compound & space group & method & remark & highest-frequency Γ mode without LO–TO splitting [cm^-1] \\
\hline
Na4CdO3 & #44 & ML-r2SCAN & without LO-TO splitting & 477 \\
ScCu3S3 & #10 & ML-r2SCAN & without LO-TO splitting & 354 \\
Ca4Ag3SeF9 & #163 & ML-r2SCAN & without LO-TO splitting & 412 \\
Pd3Cu3Sn2 & P-6m2 & ML-r2SCAN & without LO-TO splitting & 210 \\
LiPd(BF4)F2 & P1 & ML-r2SCAN & without LO-TO splitting & 1122 \\
Hf4Nb18In3Si4B7 & #12 & ML-r2SCAN & without LO-TO splitting & 630 \\
LaNdAl2O6 & #155 & ML-r2SCAN & without LO-TO splitting & 760 \\
Sr12P6Se2S & C2 & ML-r2SCAN+rVV10 & without LO-TO splitting & 275 \\
Sr7Pd(BO3)6 & #148 & ML-r2SCAN & without LO-TO splitting & 1361 \\
LaHfVO6 & #149 & ML-PBE0 & without LO-TO splitting & 732 \\
Fr2Mg3S4 & Ibam & ML-r2SCAN & without LO-TO splitting & 392 \\
HgTa2Te4 & #44 & ML-r2SCAN & without LO-TO splitting & 217 \\
LuGdO4 & #13 & ML-r2SCAN & without LO-TO splitting & 810 \\
SrAc2H4S2 & #139 & ML-r2SCAN+rVV10 & without LO-TO splitting & 1041 \\
KTaWO6 & #46 & ML-r2SCAN & without LO-TO splitting & 994 \\
Li2HgSnSe2S2 & #42 & ML-r2SCAN+rVV10 & without LO-TO splitting & 390 \\